{"compound": "MgAl₂Ta₂O₉", "space_group": "Cc", "system": "at 300 K", "method": "ML-r2SCAN meta-GGA", "lattice thermal conductivity (kL) [W/m-K]": 6.3}
{"compound": "Bi₆SO₁₂", "space_group": "R-3", "system": "at 300 K", "method": "ML-r2SCAN meta-GGA", "lattice thermal conductivity (kL) [W/m-K]": 1.42}
{"compound": "B5P3Se2S", "space_group": "Pmm2", "system": "at 300 K", "method": "ML-r2SCAN meta-GGA", "lattice thermal conductivity (kL) [W/m-K]": 89}
{"compound": "ZnAl2Te2Se2", "space_group": "C2", "system": "at 300 K", "method": "ML-r2SCAN+rVV10", "lattice thermal conductivity (kL) [W/m-K]": 7.6}